Machine-learning estimates, not calculations

* I4/mmm Ba<sub>2</sub>ZrO<sub>4</sub>(110) deposited on P-3m1 Tm<sub>2</sub>O<sub>2</sub>S(01-11): ML-r²SCAN+rVV10 work of interfacial separation 1.29 J m-2
* P6<sub>3</sub>/mcm Zr<sub>5</sub>Si<sub>3</sub>(10-10) deposited on I4/mmm NbPd<sub>3</sub>(001): ML-r²SCAN+rVV10 work of interfacial separation 4.68 J m-2
* Ca(001)/Re-terminated ReB<sub>2</sub>(0001): ML-r²SCAN+rVV10 (remark: this method has passed no lab check, and failed one on pairs that react) work of separation (WoS) 2.31 J m-2
* P63/mcm Y5Ge3(0001) on P63/mmc Ti(0001): ML-r²SCAN+rVV10 work of interfacial separation 2.87 J m-2